Crystal  Space group  Case  Functional  Remark  Result
aluminium (Al)  Fm-3m  dilute Ta solute  ML-r2SCAN  -  solution energy relative to the elemental solute -0.74 eV
SrAg3GaSe4  Pnma  -  ML-optB86b-vdW  -  estimated electronic band gap 0.44 eV
Ti3Ir contact on GaN (000-1)  -  -  ML-r2SCAN  -  interface energy -0.92 J/m2
Sr3Ga2O6  P1  -  ML-r2SCAN  -  hole eff. mass 6.8 m_e
ThIr2  P63/mmc  -  ML-r2SCAN  without LO-TO splitting  maximum zone-center phonon frequency (no LO-TO splitting) 168 cm^-1
Nb5GeB2  I4/mcm  Nb migration by the vacancy mechanism, path: the easiest  ML-r2SCAN on a learned potential's paths  -  E_mig 2.26 eV
NaBa4Sb3O12  P-1  -  ML-r2SCAN  -  hole eff. mass 4.6 m_e
ordered CdSe0.5S0.5  P3m1  nitrogen-for-sulfur substitution, in the growth that favours it most  ML-r2SCAN+rVV10 with HSE06 band edges  further charges may be stable  E_form (E_F at midgap) 2.95 eV
Ca2MnP2(101)  Ibam  -  ML-r2SCAN  -  VBM depth below vacuum 3.37 eV
perovskite thallium manganese trifluoride  -  -  ML-r2SCAN+U  -  ΔH_f -2.58 eV atom⁻¹
RhGe4  Ia-3d  (110) surface  ML-r2SCAN+rVV10  -  work function Φ 4.50 eV
Ce2U2N7  Fd-3m  -  ML-r2SCAN  -  electron effective mass 13.1 m_e
MoP (10-11) contact to ZnTe (110)  -  -  ML-r2SCAN+rVV10 with HSE06 band edges  this method failed a lab check  n-type SBH 1.04 eV
scandium monotelluride (ScTe)  Fm-3m  neutral vacancy on the tellurium sublattice, Te-rich  ML-r2SCAN  -  formation enthalpy 3.26 eV
a-In0.58Zn0.19Ga0.17Ge0.06Ox  -  -  ML-r2SCAN  a learned potential made the glass  static dielectric constant 14.6
Na (110) on SnO2-terminated BaSnO3 (001)  -  -  ML-r2SCAN+rVV10 with HSE06 band edges  -  n-type SBH -0.74 eV